Predictions of a model fitted to DFT for possibly hypothetical materials

Tl(0001) in contact with Ta-terminated Ta₂N(0001) | ML-r2SCAN+rVV10 (remark: this method failed a lab check) | work of interfacial separation per unit area: 2.40 J/m2
Pb(111) in contact with Mo-terminated Mo₃Si(001) | ML-r2SCAN+rVV10 (remark: this method failed a lab check) | work of interfacial separation per unit area: 2.02 J/m2
RuAl(110) in contact with LiYF₄(112) | ML-r2SCAN+rVV10 (remark: this method failed a lab check) | work of interfacial separation per unit area: 0.52 J/m2
Sc(0001) in contact with Mo-terminated MoC(0001) | ML-r2SCAN+rVV10 (remark: this method failed a lab check) | work of interfacial separation per unit area: 3.75 J/m2
Ag(111) in contact with Nb₂O₅(111) | ML-r2SCAN+rVV10 (remark: this method failed a lab check) | work of interfacial separation per unit area: 0.65 J/m2
AgMg(110) in contact with rutile-type TiO₂(100) | ML-r2SCAN+rVV10 (remark: this method failed a lab check) | work of interfacial separation per unit area: 1.13 J/m2
Ru(0001) in contact with CdF₂(111) | ML-r2SCAN+rVV10 (remark: this method failed a lab check) | work of interfacial separation per unit area: 1.03 J/m2
Bi(0001) in contact with Mo-terminated MoB₂(0001) | ML-r2SCAN+rVV10 (remark: this method failed a lab check) | work of interfacial separation per unit area: 1.81 J/m2
Tl(0001) on Hf-ended SrHfO3(101) (orthorhombic perovskite structure) | ML-r2SCAN+rVV10 (remark: this method failed a lab check) | work of interfacial separation per unit area: 0.66 J/m2
Cr(110) in contact with Y-terminated YB₂(112̄1) | ML-r2SCAN+rVV10 (remark: this method failed a lab check) | work of interfacial separation per unit area: 2.77 J/m2
NiAl(110) in contact with BeAl₂O₄(100) | ML-r2SCAN+rVV10 (remark: this method failed a lab check) | work of interfacial separation per unit area: 1.55 J/m2
Ru(0001) in contact with LiGaO₂(100) | ML-r2SCAN+rVV10 (remark: this method failed a lab check) | work of interfacial separation per unit area: 2.20 J/m2